Output of a DFT surrogate:

[ML-r2SCAN+rVV10 with HSE06 band edges] Al3AgP2Se2 (P-4m2, no. 115), V_Ag (remark: further charges may be stable): charge-state transition level (0/1-) under the CBM = 2.02 eV
[ML-r2SCAN with HSE06 band edges] Al2MoO6 (P42/mnm), N on O's site (remark: further charges may be stable): charge-state transition level (0/1-) under the CBM = 1.21 eV
[ML-DD-RSH-CAM] NbTlO4 (P2/c, no. 13), Nb_Tl (remark: further charges may be stable): charge-state transition level (0/1-) under the CBM = 0.40 eV
[ML-r2SCAN with HSE06 band edges] NbGaBa2O6 (Fm-3m, no. 225), N_O (remark: further charges may be stable): charge-state transition level (0/1-) under the CBM = 3.16 eV
[ML-DD-RSH-CAM] Lu2Ca2O2Se3 (C2/m, no. 12), Li_Ca (remark: further charges may be stable): charge-state transition level (0/1-) under the CBM = 2.90 eV
[ML-DFT-HSE06] CdSiSb2 (I-42d), Li on Cd's site (remark: further charges may be stable): charge-state transition level (0/1-) under the CBM = 0.92 eV
[ML-DFT-HSE06] Ga4SnSb2Te (I-42m), Sb on Te's site (remark: further charges may be stable): charge-state transition level (0/1-) under the CBM = 0.79 eV
[ML-DFT-HSE06] AlLiS2 (I-42d, no. 122), F_S (remark: further charges may be stable): charge-state transition level (0/1-) under the CBM = 1.03 eV